# Neural-network predictions for real and hypothetical materials (not calculations)

ML-RPBE run on Ti13In4P4PdAu2 (space group #166), (10-11) face finished: energy of hydrogen adsorption with the revised Perdew–Burke–Ernzerhof (RPBE) functional = -0.84 eV
ML-HSEsol run on BaLa3Ni2O8 (space group #38) finished: estimated electronic band gap = 0.10 eV
ML-r²SCAN run on TaGe2/ZnO(10-10) metal-semiconductor junction finished: interface energy E_int = 1.19 J/m²
ML-HSE06+SOC run on In0.3125Al0.25Ga0.4375As/GaAs on GaAs(001) (remark: this method failed a lab check) finished: valence-band edge of In0.3125Al0.25Ga0.4375As above that of GaAs = -0.01 eV
ML-r²SCAN run on HfTi2 (space group P6/mmm) finished: ΔHf = 0.01 eV/atom
ML-r²SCAN+rVV10 run on C54-type TiSi2(001) with a CuZn(110) overlayer (remark: this method failed a lab check) finished: work of separation = 2.79 J/m²
ML-r²SCAN run on Pt2Pd13 (space group #2), (221) face finished: work function φ = 5.23 eV
ML-r²SCAN run on Mn2FeZnC (space group #123) finished: mean linear CTE at 300 K = 10.4 ppm/°C